formula	space group	theory	remark	result
SrP	P6$_3$/mmc	ML-r2SCAN+rVV10	-	estimated bandgap 0.72 eV
bilayer ScOBr	-	ML-r2SCAN+rVV10	this method failed a lab check	work of separation 0.213 J/m^2